Estimated by a model fitted to DFT

surrogate r²SCAN+rVV10 predicts that AlInN2 (010) [wurtzite (10-10)]/monoclinic BiVO4 (010) has a work of separation (WoS) of 1.4 J m-2.
surrogate r²SCAN+rVV10 predicts that MoC (10-11)/Ir (100) has a work of separation (WoS) of 5.5 J m-2.
surrogate r²SCAN+rVV10 gives P4/mmm TiAl(001) on Fm-3m MgO(100) (remark: this method failed a lab check: work of separation) a work of separation (WoS) of 1 J m-2.
surrogate r²SCAN+rVV10 predicts that Pnma HfSi(110) on I41md TaAs(103) has a work of separation (WoS) of 2.4 J m-2.